Predictions of a model fitted to DFT for materials that may not exist (not first-principles results)

Crystal; Symmetry; Case; Theory; Remark; Result
crystalline Mo3Sc on amorphous ZrO2 with 2 O/nm² between them; -; -; ML-r2SCAN meta-GGA; "a learned potential made the glass; this method failed a lab check"; effective work function 3.67 eV
melt-quenched amorphous zinc boron oxynitride (Zn0.91B0.09O0.854N0.128); -; -; ML-r2SCAN meta-GGA; a learned potential made the glass; DC dielectric constant 12.0
CaCSi3O9; No. 188; -; ML-r2SCAN meta-GGA; -; average electron effective mass 0.64 m₀
amorphous W60B40 oxide; -; -; ML-r²SCAN+rVV10; a learned potential made the glass; Young's modulus E 36.1 GPa
TiMgF6; No. 148; -; ML-r²SCAN and HSE06; -; high-frequency dielectric constant ε∞ 2.13
Al6AgAu2; No. 71; neutral vacant Au site (VAu), gold-rich environment; ML-r2SCAN meta-GGA; -; formation energy E_f 2.72 eV
Li2AlZn3CdBiS8; No. 1; -; ML-r²SCAN+rVV10; -; bulk modulus B 54 GPa
AsSeBr; No. 14; -; ML-r²SCAN+rVV10; without LO-TO splitting; maximum zone-center phonon frequency (no LO-TO splitting) 286 1/cm
a-Ir0.75Ti0.11B0.09Ta0.05; -; -; ML-r2SCAN meta-GGA; a learned potential made the glass; mass density (ρ) 15.61 g cm⁻³
La3Au8Al3; No. 71; -; ML-r2SCAN meta-GGA; -; bulk resistivity at room temperature 61 μΩ·cm
Mg3Al5MoPt15; I212121; -; ML-r2SCAN meta-GGA; -; ħω_p 2.92 eV
Rb4MgCl6; No. 3; -; ML-r²SCAN+rVV10; -; estimated band gap 5.30 eV
BaSr15Bi2I4O29; No. 4; -; ML-r²SCAN+rVV10; -; E_f -2.35 eV atom⁻¹
Cs2FrF3; I4/mmm; -; ML-HSE06 hybrid DFT; -; estimated band gap 6.51 eV
Ca4NiZn3; No. 25; -; ML-r2SCAN meta-GGA; -; ħω_p 4.09 eV
In0.4375Ga0.5625As/In0.9375Ga0.0625As0.125P0.875 on In0.5Ga0.5As(001); -; -; ML-HSE06 + SOC; this method failed a lab check; valence band offset ΔEv (positive if lower in the second layer) 0.36 eV
a-SiO2/a-HfO2 heterostructure with a ternary oxide interlayer of 50 cation% Ac and 50 cation% Pr; -; -; ML-r2SCAN meta-GGA; "a learned potential made the glass; this method failed a lab check; the HfO2 is largely crystalline"; ΔVT -0.619 V
MnAuAl; No. 194; -; ML-r2SCAN meta-GGA; -; E_f -0.38 eV atom⁻¹
Sc2InFeN4; No. 8; (510) facet; ML-r2SCAN meta-GGA; -; VBM depth below vacuum 4.07 eV
AlCu2Si5N9; No. 33; -; ML-r2SCAN meta-GGA; -; orientation-averaged linear expansion coefficient α(300 K) 3.5 ppm/K
Na3Ga2As3; Cmcm; -; ML-r2SCAN meta-GGA; -; hole mass 0.52 m₀
Zn2CdTe3; No. 9; Cd-on-Te antisite defect (CdTe); ML-r²SCAN+rVV10 with HSE06 band edges; further charges may be stable; (+/0) CTL above the VBM 0.94 eV
MgMnO(PO4); No. 9; -; ML-r²SCAN+U; without LO-TO splitting; maximum zone-center phonon frequency (no LO-TO splitting) 1089 1/cm
VNi3; Pm-3m; (110) surface; ML-r2SCAN meta-GGA; -; surface energy γ 2.64 J/m2
Ni2O(SeO4); No. 141; paired Se-on-Ni and Ni-on-Se antisites, charge: 0; ML-r²SCAN+U; -; antisite pair formation energy (nearby sites) 3.69 eV
La6InGe2; No. 71; (010) facet; ML-r2SCAN meta-GGA; -; surface energy γ 0.84 J/m2
ScOs2Sb; No. 225; -; ML-r2SCAN meta-GGA; -; bulk modulus B 226 GPa
Sn3Zr on a-SiO2; -; -; ML-r2SCAN meta-GGA; "a learned potential made the glass; this method failed a lab check"; effective work function 4.22 eV
a-SiO2/a-HfO2 heterostructure with a ternary oxide interlayer of 75 cation% Ti and 25 cation% La; -; -; ML-r2SCAN meta-GGA; "a learned potential made the glass; this method failed a lab check; the HfO2 is largely crystalline"; ΔVT -0.219 V
SnNb6Se8; No. 147; -; ML-r2SCAN meta-GGA; -; G 51 GPa
ScHfTaO6; No. 102; -; ML-r²SCAN and HSE06; -; static dielectric constant 28.8
YAu6In; No. 25; -; ML-r2SCAN meta-GGA; -; G 22.8 GPa